Ag1 Ga1 S5 Zn3 (P1), Tb$_\text{Ga}$ center by an ML model of the study of a defect (r²SCAN, against HSE06's band edges) (remark: further charges may be stable) => formation energy of the defect with the Fermi level at mid-gap, under growth conditions that favour it 1.34 eV
Ni1 Sb1 Sc1 (F$\bar{4}$3m), W$_\text{Sb}$ center, growth conditions giving the lowest defect formation energy by ML-r²SCAN with HSE06 band edges (remark: further charges may be stable) => midgap formation energy 2.90 eV
ordered AgGaSe$_{1.5}$S$_{0.5}$ (C2), Si$_\text{Ga}$ center, growth conditions giving the lowest defect formation energy by ML-r²SCAN with HSE06 band edges (remark: further charges may be stable) => midgap formation energy 0.49 eV
ordered VSe$_{0.9375}$S$_{0.0625}$ (Fmm2), Va$_\text{S}$ center, growth conditions giving the lowest defect formation energy by ML-r²SCAN with HSE06 band edges (remark: further charges may be stable) => midgap formation energy 1.95 eV
Cu1 S2 Sc1 (P3m1), Zn$_\text{Sc}$ center, growth conditions giving the lowest defect formation energy by ML-r²SCAN with HSE06 band edges (remark: further charges may be stable) => midgap formation energy 0.18 eV
As2 O8 Pt1 Sr1 (P$\bar{1}$), Sr$_\text{Pt}$ center, growth conditions giving the lowest defect formation energy by ML-r²SCAN with HSE06 band edges (remark: further charges may be stable) => midgap formation energy 3.47 eV
Na1 Nd1 S2 (R$\bar{3}$m), Na$_\text{i}$ center, growth conditions giving the lowest defect formation energy by ML-r²SCAN with HSE06 band edges (remark: further charges may be stable) => midgap formation energy -0.28 eV
Sc2GaAgSeS10 (Cc), Ni on Ga's site by an ML model of the study of a defect (r²SCAN+rVV10, against HSE06's band edges) (remark: further charges may be stable) => formation energy of the defect with the Fermi level at mid-gap, under growth conditions that favour it 0.57 eV
Rb2TiO3 (P-1), O vacancy, in the growth that favours it most by ML-r²SCAN+rVV10 with HSE06 band edges (remark: further charges may be stable) => midgap formation energy -0.13 eV
manganese disulfide (MnS$_2$) (Pbca), Nb$_\text{Mn}$ center, growth conditions giving the lowest defect formation energy by ML-r²SCAN+rVV10 with HSE06 band edges (remark: further charges may be stable) => midgap formation energy 1.56 eV
Na6 O4 Zn1 (P4$_2$/nmc), v$_\text{Na}$ center by an ML model of the study of a defect (r²SCAN+rVV10, against HSE06's band edges, with one trapped carrier's self-interaction removed) (remark: further charges may be stable) => formation energy of the defect with the Fermi level at mid-gap, under growth conditions that favour it 0.51 eV
Ba1 H3 Na1 Pd1 (P6$_3$/mmc), v$_\text{Na}$ center, growth conditions giving the lowest defect formation energy by ML-r²SCAN with HSE06 band edges (remark: further charges may be stable) => midgap formation energy 0.91 eV
Bi12 Ge1 O20 (I23), H$_\text{i}$ center by an ML model of the study of a defect (r²SCAN, against HSE06's band edges) (remark: further charges may be stable) => formation energy of the defect with the Fermi level at mid-gap, under growth conditions that favour it 0.27 eV
Ge1 Sb2 Se4 (R3m), Sb$_\text{Ge}$ center, growth conditions giving the lowest defect formation energy by ML-r²SCAN+rVV10 with HSE06 band edges (remark: further charges may be stable) => midgap formation energy 0.17 eV
La2Zr2O7 (C2/m), Cl on O's site, in the growth that favours it most by ML-r²SCAN with HSE06 band edges (remark: further charges may be stable) => midgap formation energy -0.16 eV
As1 Rb1 Se2 (C2/c), v$_\text{Rb}$ center, growth conditions giving the lowest defect formation energy by ML-r²SCAN with HSE06 band edges (remark: further charges may be stable) => midgap formation energy 0.45 eV
Ga1 O3 Sc1 (Immm), v$_\text{Sc}$ center, growth conditions giving the lowest defect formation energy by ML-r²SCAN with HSE06 band edges (remark: further charges may be stable) => midgap formation energy 3.19 eV
Zn3(BO3)2 (Pnnm), Zn on B's site, in the growth that favours it most by ML-r²SCAN with HSE06 band edges (remark: further charges may be stable) => midgap formation energy 1.71 eV
Ca2CdTe3 (Cc), interstitial H by an ML model of the study of a defect (r²SCAN+rVV10, against HSE06's band edges) (remark: further charges may be stable) => formation energy of the defect with the Fermi level at mid-gap, under growth conditions that favour it 1.74 eV
In4 S6 Sc9 Se18 Y3 (P$\bar{4}$m2), v$_\text{Se}$ center, growth conditions giving the lowest defect formation energy by ML-r²SCAN+rVV10 with HSE06 band edges (remark: further charges may be stable) => midgap formation energy 0.96 eV
Al1 As2 Rb3 (P$\bar{1}$), Si$_\text{As}$ center, growth conditions giving the lowest defect formation energy by ML-r²SCAN+rVV10 with HSE06 band edges (remark: further charges may be stable) => midgap formation energy 0.96 eV
cubic scandium fluoride, O$_\text{F}$ center, growth conditions giving the lowest defect formation energy by ML-r²SCAN with HSE06 band edges (remark: further charges may be stable) => midgap formation energy 1.80 eV
B2 Ba2 O6 Sr1 (C2/m), Sr$_\text{Ba}$ center, growth conditions giving the lowest defect formation energy by ML-r²SCAN with HSE06 band edges (remark: further charges may be stable) => midgap formation energy 0.14 eV
ordered W$_{0.5}$Mo$_{0.5}$TeSe (P$\bar{6}$m2), Ta$_\text{Mo}$ center, growth conditions giving the lowest defect formation energy by ML-r²SCAN+rVV10 with HSE06 band edges (remark: further charges may be stable) => midgap formation energy -0.11 eV
C$_{14}$H$_{18}$ClN$_3$O$_4$ (P$\bar{1}$), v$_\text{O}$ center, growth conditions giving the lowest defect formation energy by ML-r²SCAN with HSE06 band edges (remark: further charges may be stable) => midgap formation energy 0.30 eV
ZrSnO4 (Cmmm), Nb on Zr's site by an ML model of the study of a defect (r²SCAN, against HSE06's band edges, with one trapped carrier's self-interaction removed) (remark: further charges may be stable) => formation energy of the defect with the Fermi level at mid-gap, under growth conditions that favour it -0.48 eV
ordered Hg$_{0.75}$Cd$_{0.25}$S (Pmn2$_1$), H$_\text{i}$ center, growth conditions giving the lowest defect formation energy by ML-r²SCAN+rVV10 with HSE06 band edges (remark: further charges may be stable) => midgap formation energy 0.54 eV
Al1 Ga1 S3 (Cm), Si$_\text{Al}$ center, growth conditions giving the lowest defect formation energy by ML-r²SCAN+rVV10 with HSE06 band edges (remark: further charges may be stable) => midgap formation energy 0.62 eV
Be1 Te4 Zn3 (P$\bar{4}$3m), Cr$_\text{Be}$ center, growth conditions giving the lowest defect formation energy by ML-r²SCAN with HSE06 band edges (remark: further charges may be stable) => midgap formation energy 0.80 eV
SrCd(SO4)2 (P-3), Li on Cd's site, in the growth that favours it most by ML-r²SCAN with HSE06 band edges (remark: further charges may be stable) => midgap formation energy -0.45 eV
BaSr2(AsO4)2 (P21/c), interstitial Sr, in the growth that favours it most by ML-r²SCAN with HSE06 band edges (remark: further charges may be stable) => midgap formation energy 2.06 eV
BaMg2P2 (P-3m1), interstitial H, in the growth that favours it most by ML-r²SCAN+rVV10 with HSE06 band edges (remark: further charges may be stable) => midgap formation energy 1.29 eV